A fitted model's guesses (not simulated directly).

ML-DD-RSH-CAM predicts that a vacant selenium site in tetragonal GaMg<sub>2</sub>AgSe<sub>4</sub> [I-42m, tetragonal] (remark: further charges may be stable) has a (-/0) level relative to the valence band maximum of 3.06 eV.

ML-DD-RSH-CAM predicts that nitrogen incorporated on the sulfur sublattice in trigonal lithium hexathiohypodiphosphate (Li<sub>4</sub>P<sub>2</sub>S<sub>6</sub>) [P-3m1, trigonal] (remark: further charges may be stable) has a (-/0) level relative to the valence band maximum of 1.06 eV.